Properties predicted by machine learning for real and hypothetical materials (not calculations)

When MgZnPN3 (Cc) is calculated with ML-r2SCAN+rVV10, the G-modulus is 96 GPa.
We ran ML-r2SCAN on ZrO2 with a Nb3Tl metal gate (remark: a learned potential made the glass) and found that its unrelaxed work of adhesion is 1.5 J m⁻².
When Y14Al2CoSn7Se32 (C2/c) is calculated with ML-HSE06, the estimated E_g is 1.0 eV.
When the (011) surface of La3Cu4Ga4 (Immm) is calculated with ML-r2SCAN, the surface energy is 1.1 J m⁻².
We ran ML-r2SCAN on Y10Mg2AlCuTe8 (Pnma) and found that its G-modulus is 33 GPa.
When a film of LaPt5 on AlGaN2 (0001) is calculated with ML-r2SCAN, the γ_int is 1.0 J m⁻².
When a film of ErSb on AlP (110) is calculated with ML-r2SCAN, the γ_int is 0.7 J m⁻².
When a film of TiSb on GaN (10-10) is calculated with ML-r2SCAN with HSE06 band edges (remark: this method failed a lab check), the Schottky barrier Φ_n is 0.4 eV.
When Tl4ThSe4 (Cm) is calculated with ML-HSE06, the estimated E_g is 1.9 eV.
When a film of HfSi on AlGaN2 (10-10) is calculated with ML-r2SCAN, the γ_int is 1.0 J m⁻².
When gallium aluminum strontium oxynitride glass (Ga0.55Al0.34Sr0.11O1.105N0.226) is calculated with ML-r2SCAN (remark: a learned potential made the glass), the form. energy is -2.3 eV per atom.
When Dy4O2N7 (C2/m) is calculated with ML-r2SCAN, the heat of formation is -1.8 eV per atom.
When the point defect Cs(Zr) in Cs4ZrMo4O16 (C2/c) is calculated with ML-r2SCAN with HSE06 band edges (remark: further charges may be stable), the (0/+1) thermodynamic transition level above the valence band edge is 1.5 eV.
We ran ML-r2SCAN+rVV10 with HSE06 band edges on cubic CdS (100) covered by orthorhombic Ti2Se (010) (remark: this method failed a lab check) and found that its Schottky barrier Φ_n is 0.2 eV.
We ran ML-r2SCAN+rVV10 on a cubic Li (110)/cubic LuPd (100) junction (remark: this method failed a lab check) and found that its ideal work of separation (W_sep) is 2.1 J m⁻².
We ran ML-r2SCAN on amorphous Ti43Ta31B26 oxide (remark: a learned potential made the glass) and found that its static relative permittivity is 17.